Rough figures, taken from calculations and perturbed at random

cuprite cuprous oxide, Va_O-Va_O complex / approximate HSE06 hybrid DFT / pair binding energy for Va_O[0] + Va_O[0] -> (Va_O-Va_O)[0] (positive if bound): 0.34 eV
rutile (titanium dioxide), Ga_Ti-Va_O complex / approximate HSE06 hybrid DFT (remark: sensitive to the host's soft mode) / pair binding energy for Fermi level at the host's own trapped electron's level (positive if bound): 0.12 eV
aluminum nitride (AlN), Ga_Al-O_N complex / approximate HSE06 hybrid DFT / pair binding energy for neutral pair from neutral constituents (positive if bound): 0.27 eV
α-Al2O3 (R-3c), Hf on Al's site next to Zn on Al's site / approximate HSE06 hybrid DFT / pair binding energy for Hf_Al[1+] + Zn_Al[1−] -> (Hf_Al-Zn_Al)[0] (positive if bound): 0.99 eV